Provenance: each value below was estimated by a machine-learned model emulating the named method, and none was calculated or measured. Some random noise has been added.

Estimated segregation energy (energy change on moving the dopant from inside the semiconductor to its most stable interface site) for the Se_Si substitutional defect at the plane of contact between Ga and SiGe(110) (remark: an idealized interface) (ML-r2SCAN): about -2.0 eV.
In ML-r2SCAN, the interface segregation energy associated with one N atom in an interstitial position placed at the Yb3Si5 (AlB2 type with ordered vacancies)-on-Ge(001) interface (remark: an idealized interface) is about -3.0 eV.
The ML-r2SCAN prediction for the bulk-to-interface transfer energy (dopant energy at the best interface site minus that in the semiconductor) of interstitial Cu at the interface between amorphous Ti0.8B0.2O1.63N0.18 and SiGe(001) (remark: an idealized interface; a learned potential made the glass) is about -0.5 eV.
If you need the interfacial segregation energy for an interface between Ta5B6 and Si(110) containing an interstitial Au atom (remark: an idealized interface), ML-r2SCAN gives -2.62 eV.
Within ML-r2SCAN, the segregation energy per atom (most stable interface position minus a position inside the semiconductor) for an interstitial Ag atom where amorphous Al0.7Ca0.3O1.35 meets SiGe3(001) (remark: an idealized interface; a learned potential made the glass) comes to -1.6 eV.
For the segregation energy (dopant energy at the best interface site minus that inside the semiconductor) of substitutional B on the Si site at the interface of Si(001) with an overlayer of YGa6 (remark: an idealized interface), ML-r2SCAN yields -0.56 eV.
